Estimates, from a fitted model

# ML-estimated direct energy gap [eV]; ML-estimated mean atomic volume [Å³ per atom]; ML-estimated highest phonon frequency [cm-1]; ML-estimated enthalpy of formation [eV/atom]; ML-estimated Debye temperature [K]
orthorhombic Rb₂NbTlS₄ (space group #70): 2.9 31 433 -1.2 150
Rb2LiRhBr6: 2.2 30 278 -1.4 149
ErAgAs₂S₆: 2.0 22 399 -0.66 228
NiAl₂S₄: 1.8 18.4 517 -1.1 346
Au₂.₀₃Ga₀.₈O₄: 2.2 12.2 683 -0.63 312
Al2Cu0.5O4Zn0.5 (space group Fd-3m): 2.9 9.4 820 -2.9 718
SO: 4.1 19.5 947 -0.9 205
Gd1.9Fe0.1O3: 4.3 15.2 622 -3.7 385